Estimates for ideal, clean interfaces

At the ML-predicted r2SCAN+rVV10 level, tantalum nitride (11-20) [P-6m2] on top of YRh<sub>2</sub> (110) [Fd-3m] shows an ideal work of separation (W<sub>sep</sub>) of 3.59 J/m^2.